formula & symmetry & method & Abbe coefficient \\
\hline
Ba4Er2Mg3O25V6 & P1 & ML-r2SCAN shifted to the HSE06 gap & 31.2 \\